triclinic Na₅Sr₃Y₃Bi in P1̄ | ML-r2SCAN | atomic volume 40 A^3/atom
monoclinic Cs₃TlW₂S₈ in Pc | ML-r²SCAN+rVV10 | maximum phonon gap 194 cm^-1
monoclinic RbHCdCl₄ in P2₁/m | ML-r²SCAN+rVV10 shifted to the HSE06 gap | Δn at 589 nm 0.09
monoclinic Ca₃Al₃Ag₂Pd₄ in C2/m | ML-r2SCAN | ε_2 at 0.75 eV excluding the intraband (Drude) term 55
amorphous Y₂₂.₆La₁₆.₁Mg₁.₆O₅₉.₇ | ML-r²SCAN+rVV10 (remark: a learned potential made the glass) | avg. CN of cations 6.0
triclinic K₈Rb₁₂Tc₂Te₃I₁₀ in P1̄ | ML-r²SCAN shifted to the HSE06 gap+SOC | direct absorption onset at α = 10 μm⁻¹ 3.1 eV
amorphous antimony-tellurium-sulfur (31 at.% Sb, 38 at.% Te and 31 at.% S) | ML-r²SCAN+rVV10 (remark: a learned potential made the glass) | mean bond length 2.68 Å
CdBeSe2 in Pna21 | ML-r2SCAN | maximum phonon gap 182 cm^-1